Estimates, from a fitted model

# ML-estimated melting point [kelvin]; ML-estimated average volume per atom [Å³]; ML-estimated highest phonon frequency [cm⁻¹]; ML-estimated enthalpy of formation [eV atom⁻¹]; ML-estimated Young's modulus [gigapascals]
AsNiTe3 | 825 24.8 240 -0.14 52
LiBr$_{0.3}$Cl$_{0.7}$ | 833 18.38 230 -2.03 48
CsIn2 | 768 37.7 160 -0.25 26
CuI$_{2}$ | 649 32.1 180 -0.23 23
La2Al3In5 | 1211 24.4 270 -0.44 73
AgPS2 | 821 20.5 570 -0.26 35
CuLaInS$_{3}$ | 1254 21.6 310 -1.31 75
InDyO$_{3}$ | 2344 13.99 620 -2.92 170
SiNi$_{6}$Br | 1424 12.73 380 -0.36 150
Yb26Co8Ge9 | 1062 24.3 210 -0.49 66
AuNaI$_{4}$ | 541 37.1 200 -0.49 15
Hg$_{3}$Sc$_{2}$Se$_{2}$ | 1276 22.3 230 -0.92 77
triclinic SbBr$_{3}$Cl$_{8}$ (P$\bar{1}$, #2) | 293 30.6 430 -0.48 11
Li$_{2}$KSb | 1066 25.6 340 -0.64 37
Eu$_{2}$Ti$_{17}$ | 1550 19.17 280 -0.04 100
ZrBr4 | 593 33.3 290 -1.58 16